Machine-learning estimates, not calculations

According to ML-estimated r2SCAN, mobile interstitial Sb with charge +3 in Al2O3 (R-3c) (corundum) has a hopping barrier for long-range diffusion of 3.18 eV.